Estimated by a model fitted to DFT

## R-3m KSmS2(10-14) on P-4m2 AlInP2(112) [zincblende (110)]
estimated r2SCAN+rVV10 results
ideal work of separation: 0.64 J/m2

## cubic ruthenium ditelluride (111) grown on hexagonal boron nitride (0001)
estimated r2SCAN+rVV10 results
ideal work of separation: 0.33 J/m2

## F-43m CdTe(110) on F-43m BAs(110)
estimated r2SCAN+rVV10 results
ideal work of separation: 0.69 J/m2

## cubic ruthenium aluminide (111) grown on cubic copper(I) iodide (111)B
estimated r2SCAN+rVV10 results
remark: this method failed a lab check: work of separation
ideal work of separation: 2.05 J/m2